Estimates for ideal, clean interfaces

1. R3̄m NaInSe₂(101̄4) with a Fm3̄m CaS(100) overlayer: ML-predicted r²SCAN+rVV10 work of separation 0.93 J/m²
2. I4₁/a CaMoO₄(112) with a P6₃/mmc Re(0001) overlayer: ML-predicted r²SCAN+rVV10 (remark: this method failed a lab check: work of separation) work of separation 1.26 J/m²